Ta(110) deposited on Mg-terminated KMgF<sub>3</sub>(001); ML-r²SCAN+rVV10 with HSE06 band edges; barrier height Φ<sub>Bn</sub> 3.54 eV
Al(001) on Li2SiO3(100) (lithium metasilicate structure); ML-r²SCAN+rVV10 with HSE06 band edges; barrier height Φ<sub>Bn</sub> 2.75 eV
La(111) on YF3(010) (β-YF3 structure); ML-r²SCAN+rVV10 with HSE06 band edges; barrier height Φ<sub>Bn</sub> 2.51 eV
Co(0001) on MgWO4(010) (wolframite structure); ML-r²SCAN+rVV10 with HSE06 band edges; barrier height Φ<sub>Bn</sub> 0.75 eV
Pb(111) on Y2O3(110) (bixbyite structure); ML-r²SCAN+rVV10 with HSE06 band edges; barrier height Φ<sub>Bn</sub> 2.36 eV
La(111) deposited on Ta<sub>3</sub>N<sub>5</sub>(110); ML-r²SCAN+rVV10 with HSE06 band edges; barrier height Φ<sub>Bn</sub> 0.26 eV
Os(0001) deposited on tetragonal zirconia-structured ZrO<sub>2</sub>(101); ML-r²SCAN+rVV10 with HSE06 band edges; barrier height Φ<sub>Bn</sub> 2.18 eV
Sc(0001) deposited on BeO(11−20); ML-r²SCAN+rVV10 with HSE06 band edges; barrier height Φ<sub>Bn</sub> 4.18 eV
Ir(001) deposited on Mg-terminated KMgF<sub>3</sub>(001); ML-r²SCAN+rVV10 with HSE06 band edges; barrier height Φ<sub>Bn</sub> 5.37 eV
Zn(0001) deposited on LaAlO<sub>3</sub>(11−20); ML-r²SCAN+rVV10 with HSE06 band edges; barrier height Φ<sub>Bn</sub> 1.26 eV
In(101) deposited on Pb-terminated PbTiO<sub>3</sub>(100); ML-r²SCAN+rVV10 with HSE06 band edges; barrier height Φ<sub>Bn</sub> 1.08 eV
Os(0001) deposited on PbWO<sub>4</sub>(101); ML-r²SCAN+rVV10 with HSE06 band edges; barrier height Φ<sub>Bn</sub> 1.98 eV
Nb(110) on In2O3(110) (bixbyite structure); ML-r²SCAN+rVV10 with HSE06 band edges; barrier height Φ<sub>Bn</sub> -0.58 eV
CuAu(101) deposited on YVO<sub>4</sub>(110); ML-r²SCAN+rVV10 with HSE06 band edges; barrier height Φ<sub>Bn</sub> 0.45 eV
Cr(110) deposited on quartz-structured GeO<sub>2</sub>(0001); ML-r²SCAN+rVV10 with HSE06 band edges; barrier height Φ<sub>Bn</sub> 0.93 eV
Zn(0001) deposited on LaScO<sub>3</sub>(001); ML-r²SCAN+rVV10 with HSE06 band edges; barrier height Φ<sub>Bn</sub> 2.32 eV